Output of a DFT surrogate for real and hypothetical materials (not simulated directly).

Calculations on Ir(111) grown on InSe(0001) (P6$_{3}$/mmc) with ML-r²SCAN+rVV10 (remark: this method failed a lab check) yield a work of separation (WoS) of 0.9 J m-2.

Calculations on α-cristobalite-type SiO$_{2}$(001) with a Cu$_{3}$Au(111) overlayer with ML-r²SCAN+rVV10 with HSE06 band edges yield an n-SBH of 3.5 eV.

With ML-r2SCAN meta-GGA, we obtain for monoclinic Ag$_{4}$Cu$_{15}$Co$_{5}$Cr$_{16}$ (Cm) a plasma energy ħω_p of 2.1 eV.

Calculations on monoclinic Ta$_{4}$Na$_{2}$Rb$_{2}$Te$_{3}$SeO$_{20}$ (P2$_{1}$/c) with ML-r²SCAN+rVV10 yield an estimated VBM–CBM gap of 2.8 eV.

With ML-r2SCAN meta-GGA, we obtain for a neutral Ga vacancy in CuGaHfSe3 (Cmcm) (Ga-rich) a formation enthalpy of 0.1 eV.

Calculations on triclinic AuNSO$_{5}$F$_{2}$ (P1) with ML-rev-vdW-DF2 yield an enthalpy of formation of -0.9 eV/atom.

With ML-r2SCAN meta-GGA, we obtain for monoclinic Ir$_{7}$Mo$_{3}$ (C2/m) a plasma energy ħω_p of 4.6 eV.

With ML-r²SCAN, quasi-harmonic to first order, we obtain for monoclinic CdLi$_{2}$Ge (Cm) a r²SCAN orientation-averaged coefficient of linear thermal expansion at room temperature of 26 ppm/°C.